# Values estimated by a neural network for known or invented materials (not simulated directly)

Crystal & Method & Unrelaxed work of separation [J/m²] \\
\hline
Cu(110)/single-layer PdS$_2$ & ML-r2SCAN+rVV10 & 1.32 \\
IrO$_2$(110)/single-layer arsenene & ML-r2SCAN+rVV10 & 2.10 \\